Compound & Space group & Case & Method & Remark & Result \\
\hline
Hf6Zr6GaN5 & Pm-3m, #221 & - & ML-PBEsol & - & shear modulus 94 GPa \\
a-Ge55Sb14Se31 & - & - & ML-r2SCAN+rVV10 & a learned potential made the glass & formation energy 0.01 eV/atom \\
Hf4VO8 & C2, #5 & (20-1) face & ML-r2SCAN+U+rVV10 & - & surface energy 1.28 J/m2 \\
amorphous 80.4GeO2–13.8SiO2–5.8Nb2O5 (mol%) & - & - & ML-r2SCAN & a learned potential made the glass & static dielectric constant 6.07 \\